# Properties predicted by machine learning for materials that may not exist

ML-r2SCAN+rVV10 gives Mg2MnCuTe4 in R-3c (at 300 K) a median free path (heat carriers) of 15.7 nm. ML-r2SCAN+U predicts that monoclinic Cu<sub>6</sub>V<sub>2</sub>Mg<sub>4</sub>O<sub>19</sub> in C2/m (T = 300 K) has a median free path (heat carriers) of 32.1 nm. ML-r2SCAN+rVV10 gives orthorhombic Sr<sub>5</sub>As<sub>4</sub> in Cmce (T = 300 K) a median free path (heat carriers) of 20.2 nm. ML-r2SCAN+rVV10 predicts that hexagonal Ga<sub>4</sub>TeS<sub>3</sub> in P6<sub>3</sub>mc (T = 300 K) has a median free path (heat carriers) of 93 nm. ML-r2SCAN predicts that In2Zn7US7O6 in P-1 (300 K) has a median free path (heat carriers) of 64 nm. ML-r2SCAN predicts that rhombohedral SrK<sub>2</sub>P<sub>4</sub>O<sub>12</sub> in R3m (T = 300 K) has a median free path (heat carriers) of 6.6 nm. ML-r2SCAN+rVV10 predicts that Sr3HgSe4 in Pmn21 (at 300 K) has a median free path (heat carriers) of 8.7 nm. ML-r2SCAN predicts that Gd2NF3 in Pbcn (at 300 K) has a median free path (heat carriers) of 14.2 nm. ML-r2SCAN+U predicts that triclinic ZnSc<sub>2</sub>MgF<sub>12</sub> in P1 (T = 300 K) has a median free path (heat carriers) of 6.6 nm. ML-r2SCAN gives MnH8C7N4O7 in P-3 (300 K) a median free path (heat carriers) of 10.0 nm. ML-r2SCAN+rVV10 predicts that orthorhombic Nd<sub>2</sub>K<sub>2</sub>Te<sub>3</sub>S in Cmmm (T = 300 K) has a median free path (heat carriers) of 17.5 nm. ML-r2SCAN predicts that monoclinic NbEuNaRbO<sub>5</sub> in P2<sub>1</sub>/c (T = 300 K) has a median free path (heat carriers) of 26.9 nm. ML-r2SCAN predicts that rhombohedral Pb<sub>12</sub>Nb<sub>9</sub>Sc<sub>2</sub>NdO<sub>39</sub> in R3m (T = 300 K) has a median free path (heat carriers) of 5.4 nm. ML-r2SCAN+U predicts that tetragonal Be<sub>2</sub>Cd<sub>3</sub>O<sub>5</sub> in P4<sub>1</sub> (T = 300 K) has a median free path (heat carriers) of 41 nm. ML-r2SCAN predicts that CaMg2P2 in P-3m1 (at 300 K) has a median free path (heat carriers) of 29.6 nm. ML-r2SCAN predicts that rhombohedral CdZn<sub>12</sub>Ca<sub>6</sub>O<sub>19</sub> in R3 (T = 300 K) has a median free path (heat carriers) of 30.0 nm.